Machine-learning estimates for possibly hypothetical materials.

ML-r2SCAN gives amorphous Co67P33 (remark: a learned potential made the glass; the modulus is about 15% above a fully relaxed glass's) a modulus of elasticity in tension of 178 GPa.
ML-r2SCAN predicts that amorphous B16Fe61P23 alloy (remark: a learned potential made the glass; the modulus is about 15% above a fully relaxed glass's) has a modulus of elasticity in tension of 166 GPa.
ML-r2SCAN predicts that amorphous B19Co70Ti11 alloy (remark: a learned potential made the glass; the modulus is about 15% above a fully relaxed glass's) has a modulus of elasticity in tension of 177 GPa.
ML-r²SCAN+rVV10 gives a-HfNbOxNy (Hf:Nb = 95:5, O:N = 85:15) (remark: a learned potential made the glass) a modulus of elasticity in tension of 156 GPa.
ML-r²SCAN+rVV10 gives amorphous Ti66Nb28Bi6 oxide (remark: a learned potential made the glass) a modulus of elasticity in tension of 103 GPa.
ML-r²SCAN+rVV10 gives a-Ba0.59B0.41O1.205 (remark: a learned potential made the glass) a modulus of elasticity in tension of 41 GPa.
ML-r²SCAN+rVV10 predicts that a-As26Se28Si46 (remark: a learned potential made the glass) has a modulus of elasticity in tension of 41 GPa.
ML-r²SCAN+rVV10 predicts that a-B0.6Ge0.4O1.7 (remark: a learned potential made the glass) has a modulus of elasticity in tension of 32 GPa.
ML-r²SCAN+rVV10 gives amorphous In35Si27Sn27W11 oxide (remark: a learned potential made the glass) a modulus of elasticity in tension of 88 GPa.
ML-r²SCAN+rVV10 gives a-P15Si85 (remark: a learned potential made the glass) a modulus of elasticity in tension of 90 GPa.
ML-r2SCAN predicts that amorphous Mg20Pd30Ti22Zr28 alloy (remark: a learned potential made the glass; the modulus is about 15% above a fully relaxed glass's) has a modulus of elasticity in tension of 76 GPa.
ML-r²SCAN+rVV10 predicts that a-Hf0.67Ti0.18Lu0.15O1.925 (remark: a learned potential made the glass) has a modulus of elasticity in tension of 140 GPa.